Values estimated by a neural network for known or invented materials (not calculations).

At the ML-DFT (r2SCAN) level, Bi2Au3Al (space group Cmmm) shows an elastic stiffness C33 of 109 GPa.
At the ML-DFT (r2SCAN) level, Pt6In2Sc3Y2 (space group Cmmm, no. 65) shows an elastic stiffness C33 of 171 GPa.
At the ML-DFT (r2SCAN) level, Ta6KCsTe4O24 (space group Pbcm, no. 57) shows an elastic stiffness C33 of 180 GPa.
At the ML-r²SCAN+rVV10 level, CuIn2MnBaCl13 (space group P-1, no. 2) shows an elastic stiffness C33 of 38 GPa.
At the ML-DFT (r2SCAN) level, Pd4YCaP4 (space group P4/mmm, no. 123) shows an elastic stiffness C33 of 219 GPa.
According to ML-DFT (r2SCAN), Rh3PdIn4 (space group R-3m) has an elastic stiffness C33 of 238 GPa.
According to ML-DFT (r2SCAN), NiWHf2 (space group P4/mmm, no. 123) has an elastic stiffness C33 of 251 GPa.
According to ML-DFT (r2SCAN), Ni8Te7S (space group P4/nmm) has an elastic stiffness C33 of 78 GPa.
According to ML-DFT (r2SCAN), MgCo3Zn4 (space group Immm) has an elastic stiffness C33 of 181 GPa.
According to ML-DFT (r2SCAN), AgPtLaCd (space group Amm2, no. 38) has an elastic stiffness C33 of 116 GPa.
At the ML-DFT (r2SCAN) level, Al2CaSrN2 (space group P4mm, no. 99) shows an elastic stiffness C33 of 159 GPa.
At the ML-DFT (r2SCAN) level, Al3AuIr2Zr2Hf (space group Amm2, no. 38) shows an elastic stiffness C33 of 256 GPa.
According to ML-DFT (r2SCAN), AgCu2Ac3O3 (space group I4/mmm, no. 139) has an elastic stiffness C33 of 95 GPa.
At the ML-DFT (r2SCAN) level, AlNbAu2 (space group P4/mmm, no. 123) shows an elastic stiffness C33 of 203 GPa.
At the ML-DFT (r2SCAN) level, Pd2AlMn9Sc6 (space group R-3m, no. 166) shows an elastic stiffness C33 of 171 GPa.
At the ML-r²SCAN+rVV10 level, Sn2AgInCd2Sc5 (space group Pmm2, no. 25) shows an elastic stiffness C33 of 129 GPa.
At the ML-DFT (r2SCAN) level, RhCoGe2 (space group P-3m1, no. 164) shows an elastic stiffness C33 of 282 GPa.
At the ML-DFT (r2SCAN) level, Ga6Co2SiHg9S22 (space group P2/m) shows an elastic stiffness C33 of 66 GPa.
According to ML-DFT (r2SCAN), Al2PtNiMn2 (space group P-3m1, no. 164) has an elastic stiffness C33 of 252 GPa.
According to ML-DFT (r2SCAN), Nb3PdMg3Ge2 (space group P-62m, no. 189) has an elastic stiffness C33 of 170 GPa.
According to ML-r²SCAN+rVV10, ReGa8As5 (space group I-4, no. 82) has an elastic stiffness C33 of 132 GPa.
At the ML-r²SCAN+U level, Co7NiGe7Te8O46 (space group P42nm) shows an elastic stiffness C33 of 396 GPa.
According to ML-DFT (r2SCAN), Os2YbSi2 (space group I4/mmm, no. 139) has an elastic stiffness C33 of 236 GPa.
At the ML-DFT (r2SCAN) level, Co4Ti3ZrSi7 (space group Cmcm, no. 63) shows an elastic stiffness C33 of 374 GPa.
At the ML-DFT (r2SCAN) level, V3Mn3Ge2Si (space group P-62m) shows an elastic stiffness C33 of 187 GPa.
According to ML-DFT (r2SCAN), Ag2SrSiSe4 (space group I222, no. 23) has an elastic stiffness C33 of 62 GPa.
At the ML-DFT (r2SCAN) level, IrZr3Sc2 (space group C2/m, no. 12) shows an elastic stiffness C33 of 146 GPa.
According to ML-DFT (r2SCAN), InBiCa2S6 (space group R-3, no. 148) has an elastic stiffness C33 of 79 GPa.
According to ML-DFT (r2SCAN), LaPtNi2Ga (space group Imm2) has an elastic stiffness C33 of 176 GPa.
According to ML-DFT (r2SCAN), BaSbGa3 (space group P1, no. 1) has an elastic stiffness C33 of 84 GPa.
According to ML-r²SCAN+rVV10, C6H6LaBrO8S (space group P-1, no. 2) has an elastic stiffness C33 of 56 GPa.
At the ML-DFT (r2SCAN) level, PdSn2Mg7Gd (space group P4/mmm, no. 123) shows an elastic stiffness C33 of 93 GPa.